Output of a DFT surrogate for possibly hypothetical materials (not first-principles results).

crystal; space group; functional; remark; result
ZnS0.3125Se0.1875Te0.5/AlAsSb (Sb content 68.75%), coherently strained to (001)-oriented GaAs; -; ML-HSE06 with spin–orbit coupling; this method failed a lab check; CBM of AlAs0.3125Sb0.6875 relative to ZnS0.3125Se0.1875Te0.5 -0.30 eV
Hf3Mo/Al2O3 stack; -; ML-r²SCAN; "a learned potential made the glass; this method failed a lab check"; metal gate effective work function 3.65 eV
Zr3Al10Fe6Ge6B6; No. 6; ML-r²SCAN; -; bulk modulus B 140 GPa
Y2SbInC; No. 123; ML-r²SCAN; -; E_form -0.66 eV atom⁻¹
Sc2Mg2PdPt2Zn; No. 115; ML-r²SCAN; -; intraband plasma frequency 5.62 eV
amorphous 47.1SiO2-14.9Al2O3-27.6SnO2-10.3GeO2 (mol%); -; ML-r2SCAN+rVV10; a learned potential made the glass; energy of formation -2.55 eV atom⁻¹
Ca3Sc3NbSi2O14; No. 150; ML-HSE06; -; ε(0) 24.6
two-layer Nb3SBr7; -; ML-r2SCAN+rVV10; this method failed a lab check; interlayer separation energy 0.248 J/m²